Estimates, from a fitted model

# ML-estimated band gap energy [electron volts]; ML-estimated thermal conductivity κ [W/(m K)]; ML-estimated melting point [K]
TaCuTe3, 0.24 1.54 1224
Ga0.16TePb0.84, 0.41 0.97 1055
GaTlGeSe4, 2.0 0.67 913
Nd4Te3O4, 1.6 3.06 1914
KLiZnO2, 4.1 3.63 1302
GaSe0.53Te0.47, 1.7 7.7 1107
Hg0.17Zn0.83Te, 1.4 1.83 1313
TaTl3Se4, 1.8 0.339 896
InBi(SeO3)3, 3.9 1.17 953
Re0.65W0.35SSe, 1.2 8.8 1399
Mg3Ga2Si3O12, 6.7 3.99 1888
AgO6P3, 3.9 2.16 711
Cr0.4Te3Sb1.6, 0.18 0.93 873
Zr1.46Ta0.54N3.03O0.12, 1.8 4.63 2409
Rb4Te2HBr13, 2.1 0.361 798
HBi4O4I3, 1.7 0.82 913
Cs2RbAlCl6 (No. 225), 6.8 0.490 849
Mg3Se8P2 (P213), 2.3 1.70 1045
LuWO4Cl, 4.0 2.86 1620
Cs2NaScH6 (No. 225), 3.9 1.71 863
Ag4Mg(ZrSe3)2, 1.2 0.477 1259
Li3Ti3Al3P8S32, 2.1 1.54 880
Li0.5Ag1.5S, 1.3 0.51 1076
RbBaB5O9, 4.3 2.60 1124